Estimated by a model fitted to DFT

{"compound": "monoclinic HfO2", "space_group": "P21/c", "system": "first-neighbour pair formed by the Li interstitial and one Ta atom in place of a host Hf atom", "method": "ML-predicted HSE06", "remark": "shallow levels aren't counted", "0/-1 ionization level above the VBM [eV]": 5.58}
{"compound": "baddeleyite (ZrO2)", "system": "complex of a niobium atom occupying a zirconium site and tantalum in place of one zirconium atom", "method": "ML-HSE06", "remark": "shallow levels aren't counted", "0/-1 level relative to the VBM [eV]": 4.74}
{"compound": "theta-Al2O3", "space_group": "C2/m", "system": "N on O's site next to interstitial Cu", "method": "ML-predicted HSE06", "remark": "shallow levels aren't counted", "transition level above valence band (+1/0) [eV]": 2.92}
{"compound": "4H-SiC", "space_group": "P63mc", "system": "nearest-neighbor pair of Se on the C site and P at a C site", "method": "surrogate HSE06", "remark": "shallow levels aren't counted", "transition level above valence band (+2/+1) [eV]": 2.17}